# Values estimated by a neural network for materials that may not exist (not simulated directly)

Formula, Symmetry, System, Functional, Remark, Result
Ge32NSe31, Pm-3m, -, ML-r2SCAN, -, elastic constant (C12) 31 GPa
Li2CrGa3, Cmcm, -, ML-r2SCAN, -, largest spin moment within a sphere 2.94 μB
K14HfI9Cl9, P-1, -, ML-r2SCAN+rVV10, -, distance to the next conduction band 0.07 eV
Al2AsP, I-42d, -, ML-r2SCAN shifted to the HSE06 gap, -, refractive index at long wavelengths 2.77
tetragonal NH₄In₄ClBr₄, P4̄, -, ML-r2SCAN+rVV10, -, volume 21.8 Å³/atom
orthorhombic CdB₄As₄O₁₅, P2₁2₁2₁, -, ML-r2SCAN, -, refractive index 1.70
tetragonal Rb₂Mg₂₈Zn₃₇SbAs₈, I4/mmm, -, ML-r2SCAN+rVV10, -, elastic constant (C33) 78 GPa
tetragonal Zr₅SnAs₆P₄, I4/mcm, -, ML-r2SCAN, -, elastic constant (C66) 86.7 GPa
tetragonal MnNbN (manganese niobium nitride), P4/nmm, -, ML-r2SCAN, -, reflectance (dip in reflectance) 45.3 %
CoGa2Te4, I-4, -, ML-r2SCAN and PBEsol+U, -, elastic constant (C12) 27 GPa
ScZr6Mg6, Pm, -, ML-r2SCAN, -, widest phonon gap 7 cm-1
SrN₂O₆ (100)/Nd₂O₂Se (0001), -, -, ML-r2SCAN+rVV10, -, shortest distance across 2.35 Å
monoclinic intermetallic Sn₄Fe₃In₆, C2/m, -, ML-r2SCAN, -, Debye temperature of the mean phonon frequency 212 K
orthorhombic Hf₃CS, Cmcm, -, ML-r2SCAN, -, width of hyperbolic range 0.000 eV
orthorhombic Pu₁₀Al₂P₃ (plutonium aluminum phosphide), Pbcm, -, ML-r2SCAN+rVV10, -, sunlight absorbed by an opaque piece 43.5 %
orthorhombic La₁₅ZrGa₃Sn₆Au₂, Pbam, -, ML-r2SCAN, -, elastic constant (C66) 28.4 GPa
MgHg2Ca2Te5, I-4m2, -, ML-r2SCAN and r2SCAN+rVV10, -, refractive index 2.71
tetragonal Ca₅GaGe₂ (calcium gallium germanide), I4/mcm, -, ML-r2SCAN, -, states at Fermi level 0.391 per eV per atom
trigonal LaYC (lanthanum yttrium carbide), P3m1, -, ML-r2SCAN+rVV10, -, reflectance (633 nm) 40.7 %
cubic C (100) grown on TiO₂ (100) (P4₂/mnm), -, -, ML-r2SCAN+rVV10 with HSE06 band edges, -, conduction offset (film less substrate) 3.62 eV
tetragonal Be₅S₃Se₂, I4̄m2, "point defect V_S, in the growth limit that most favours this defect", ML-r2SCAN with HSE06 band edges, further charges may be stable, formation energy with Fermi level at valence band top (charge +2) -0.53 eV
tetragonal intermetallic Y₄ScPd₅, P4/mmm, -, ML-r2SCAN, -, mean interband ε2 from 800 to 2500 nm 12.3
monoclinic C₂H₇O₈PBe, P2₁/c, -, ML-HSE06, -, predicted band gap with spin-orbit coupling 7.10 eV
Y6AuIn2, P-62m, -, ML-r2SCAN, -, cohesive energy 4.22 eV/atom
tetragonal intermetallic CaY₄In₅, P4/nmm, -, ML-r2SCAN+rVV10, -, interband ε2 (1.25 eV) 32.3
monoclinic P₇H₅IO₂, C2, -, ML-r2SCAN+rVV10, -, Young's modulus 14.1 GPa
Lu2Ni2O5, P21/m, -, ML-r2SCAN+U, -, predicted least direct gap 2.79 eV
cubic Ti₂Co₆B (titanium cobalt boride), Fm3̄m, -, ML-r2SCAN, -, Poisson ratio 0.287
orthorhombic TiNb₆N (titanium niobium nitride), Amm2, -, ML-r2SCAN, "probably metallic, and in good metals electrons carry most of the heat", minimum lattice thermal conductivity 0.94 W/(m K)
TiV3O6, R3, -, ML-r2SCAN, -, Debye temperature of the mean phonon frequency 724 K
CdY5Co6N6, C2/m, -, ML-r2SCAN, -, cohesive energy 5.25 eV/atom
ScPd2Ru, P4mm, -, ML-r2SCAN, -, volume 15.7 Å³/atom